Machine-learning estimates, not calculations

ML-estimated r2SCAN+rVV10 gives hexagonal Os(0001) on cubic LaRu$_2$(100) a work of separation of 4.12 J/m².
ML-estimated r2SCAN+rVV10 gives Na(110) on Sn-ended SrSnO3(010) (orthorhombic perovskite structure) (remark: this method failed a lab check: a work of adhesion's change between two substrates) a work of separation of 1.83 J/m².
ML-estimated r2SCAN+rVV10 predicts that hexagonal TaS$_2$(0001) on tetragonal Ba$_2$ZrO$_4$(001) (remark: this method failed a lab check: work of separation) has a work of separation of 0.6 J/m².
ML-estimated r2SCAN+rVV10 gives tetragonal Cu$_2$ZnGeTe$_4$(001) on rhombohedral CuGaO$_2$(01-12) a work of separation of 0.64 J/m².
ML-estimated r2SCAN+rVV10 gives cubic Cs(111) on hexagonal LiPd(0001) a work of separation of 1.43 J/m².
ML-estimated r2SCAN+rVV10 gives tetragonal FePd(001) on hexagonal Ti$_3$SiC$_2$(10-12) a work of separation of 4.33 J/m².
ML-estimated r2SCAN+rVV10 predicts that Pm-3m HoRh(100) on Fm-3m Th(111) has a work of separation of 3.78 J/m².
ML-estimated r2SCAN+rVV10 gives F-43m GaN(100) on F-43m CdTe(100) a work of separation of 1.54 J/m².
ML-estimated r2SCAN+rVV10 predicts that tetragonal HfH$_2$(112) on tetragonal W$_5$Si$_3$(110) has a work of separation of 3.12 J/m².
ML-estimated r2SCAN+rVV10 predicts that rhombohedral PdCoO$_2$(01-12) on tetragonal Sr$_2$ZnN$_2$(110) (remark: this method failed a lab check: work of separation) has a work of separation of 1.37 J/m².
ML-estimated r2SCAN+rVV10 gives hexagonal Nb$_2$AlC(0001) on orthorhombic SrNbO$_3$(100) a work of separation of 2.61 J/m².
ML-estimated r2SCAN+rVV10 gives tetragonal Cu$_2$ZnGeSe$_4$(101) on cubic GaAs(110) a work of separation of 0.84 J/m².
ML-estimated r2SCAN+rVV10 predicts that cubic KI(110) on cubic Lu$_2$Sn$_2$O$_7$(110) has a work of separation of 0.47 J/m².
ML-estimated r2SCAN+rVV10 predicts that a CoAl(110)/Sr-terminated SrZrO$_3$(010) (orthorhombic perovskite type) stack (remark: this method failed a lab check: a work of adhesion's change between two substrates) has a work of separation of 0.96 J/m².
ML-estimated r2SCAN+rVV10 predicts that hexagonal Ti$_2$GaC(0001) on hexagonal WC(10-11) has a work of separation of 5 J/m².
ML-estimated r2SCAN+rVV10 predicts that cubic YIr$_2$(110) on monoclinic Pd$_7$Se$_2$(001) has a work of separation of 3.37 J/m².
ML-estimated r2SCAN+rVV10 gives cubic Co$_2$FeAl(110) on trigonal Ni$_2$In$_3$(10-10) a work of separation of 2.76 J/m².
ML-estimated r2SCAN+rVV10 predicts that orthorhombic Co$_2$Si(101) on rhombohedral LiPb(10-11) has a work of separation of 2.28 J/m².
ML-estimated r2SCAN+rVV10 gives monoclinic Nb$_6$C$_5$(11-1) on TiO$_2$(101) [P4$_2$/mnm] (remark: this method failed a lab check: work of separation) a work of separation of 2.11 J/m².
ML-estimated r2SCAN+rVV10 gives hexagonal Ta$_3$AlC$_2$(0001) on rhombohedral NaTmS$_2$(0001) (remark: this method failed a lab check: work of separation) a work of separation of 1.33 J/m².
ML-estimated r2SCAN+rVV10 gives cubic SrTiO$_3$(100) on cubic TiPtSn(100) a work of separation of 1.27 J/m².
ML-estimated r2SCAN+rVV10 gives cubic LaZn(100) on orthorhombic Ca$_2$Sn(001) (remark: this method failed a lab check: work of separation) a work of separation of 1.43 J/m².
ML-estimated r2SCAN+rVV10 gives cubic Ca(100) on hexagonal Hf$_5$Ge$_3$(10-10) a work of separation of 1.88 J/m².
ML-estimated r2SCAN+rVV10 gives P4/mmm NbIr(100) on R-3m Sr2NI(10-14) (remark: this method failed a lab check: work of separation) a work of separation of 1.75 J/m².
ML-estimated r2SCAN+rVV10 gives cubic TaC(100) on tetragonal Nb$_4$N$_5$(001) a work of separation of 3.55 J/m².
ML-estimated r2SCAN+rVV10 predicts that cubic TbMg(111) on hexagonal Ho(0001) has a work of separation of 2.04 J/m².
ML-estimated r2SCAN+rVV10 gives Pm-3m TmIn3(110) on Pm-3m ZrRu(100) a work of separation of 3.57 J/m².
ML-estimated r2SCAN+rVV10 predicts that rhombohedral RbTmS$_2$(0001) on orthorhombic Rb$_2$S$_5$(001) has a work of separation of 0.36 J/m².
ML-estimated r2SCAN+rVV10 predicts that cubic Al(100) on tetragonal Ta$_2$Se(001) has a work of separation of 0.5 J/m².
ML-estimated r2SCAN+rVV10 predicts that Fm-3m ThGe(100) on Pm-3m HoMg(100) has a work of separation of 2.07 J/m².
ML-estimated r2SCAN+rVV10 predicts that Pnnm RuAs2(101) on P4mm BaTiO3(100) has a work of separation of 1.15 J/m².
ML-estimated r2SCAN+rVV10 gives CuAu(101) on RuO2(101) (rutile structure) (remark: this method has passed no lab check, and failed one on pairs that react) a work of separation of 1.52 J/m².